## Sc$_{6}$Te$_{2}$S (space group C2/m, no. 12)
ML-r2SCAN+D4 results
compression modulus: 77 GPa

## monolayer WSi$_{2}$N$_{4}$/Ta$_{2}$Se
ML-r2SCAN+rVV10 with HSE06 band edges results
remark: this method failed a lab check
n-type barrier height: 0.84 eV

## Mo$_{3}$C$_{2}$ (space group Fddd, no. 70), (102) slab
ML-r²SCAN results
work function Φ: 4.14 eV

## BaTi4Te8 (space group R-3m)
ML-r²SCAN results
intrinsic resistivity at 300 K: 155 μΩ-cm

## HfAl (space group Cmcm, no. 63), V$_{Al}^{0}$, Al-rich
ML-r²SCAN results
formation energy E$_{f}$: 2.74 eV

## β-(In$_{x}$Ga$_{1-x}$)$_{2}$O$_{3}$ (x = 0.125)/β-AlIn$_{x}$Ga$_{1-x}$O$_{3}$ (x = 0.25) heterojunction (substrate: β-Al$_{0.5}$In$_{0.5}$GaO$_{3}$(010))
an ML model of a dielectric-dependent hybrid + SOC results
remark: this method failed a lab check
conduction-band offset (β-AlIn$_{0.25}$Ga$_{0.75}$O$_{3}$ minus β-In$_{0.25}$Ga$_{1.75}$O$_{3}$): 0.78 eV

## a-ITO (In:Sn = 87:13)
ML-r²SCAN results
remark: a learned potential made the glass
static dielectric constant: 16.0

## La2IrPd6Si (space group R-3m)
ML-r²SCAN results
ΔE$_{f}$: -0.75 eV per atom

## LiLaBe$_{8}$BCl$_{3}$F$_{20}$ (space group Pmm2, no. 25), at 300 K
ML-r²SCAN results
monoisotopic lattice thermal conductivity: 1.81 W/mK

## KCd$_{7}$Pd$_{7}$VF$_{48}$ (space group P1, no. 1)
ML-r2SCAN0 results
ΔE$_{f}$: -2.03 eV per atom

## Mg$_{4}$Al$_{2}$C (space group R3, no. 146)
ML-r²SCAN results
compression modulus: 63 GPa

## NaSbTe$_{2}$ (space group P$\bar{1}$, no. 2), (010) slab
ML-r2SCAN+rVV10 results
ionization potential (IP): 4.83 eV

## Ca5N3 (space group Cmcm), (010) surface
ML-RPBE results
RPBE adsorption energy of C: 2.76 eV

## Ba$_{3}$MoOSe$_{4}$ (space group C2/m, no. 12)
ML-HSE results
estimated band gap: 0.92 eV

## Ni$_{2}$C$_{3}$O$_{8}$ (space group C2/m, no. 12), (100) slab, from the bulk band edges
ML-r2SCAN+U results
ionization potential (IP): 7.37 eV

## CuAu(101)/fluorite-structured BaF$_{2}$(111)
ML-r2SCAN+rVV10 with HSE06 band edges results
n-type barrier height: 3.85 eV

## Cu(001) on AlF3(01−12) (rhombohedral trifluoride structure)
ML-r2SCAN+rVV10 results
remark: this method failed a lab check
ideal work of separation (W$_{sep}$): 0.43 J m-2

## TiSi$_{3}$Li (space group C2/m, no. 12), (10$\bar{1}$) slab
ML-r²SCAN results
work function Φ: 4.01 eV

## CuAl/InP(100) interface
ML-r2SCAN with HSE06 band edges results
remark: this method failed a lab check
n-type barrier height: 0.26 eV

## TiNbMn (space group P2$_{1}$/m, no. 11)
ML-r²SCAN results
compression modulus: 118 GPa

## Zr$_{4}$V$_{4}$Ge$_{7}$AsC$_{2}$ (space group P$\bar{6}$m2, no. 187)
ML-GGA-PBEsol results
compression modulus: 161 GPa

## amorphous N57B35Na8 oxide
ML-r2SCAN+rVV10 results
remark: a learned potential made the glass
E-modulus: 36.0 GPa

## CaSi(PO$_{4}$)$_{2}$ (space group C2/m, no. 12), (20$\bar{1}$) slab
ML-r²SCAN results
specific surface energy: 0.79 J m-2

## Cu$_{2}$InVSe$_{4}$ (space group Ama2, no. 40), Vac$_{Cu}^{0}$, Cu-rich
ML-r2SCAN+rVV10 results
formation energy E$_{f}$: 0.66 eV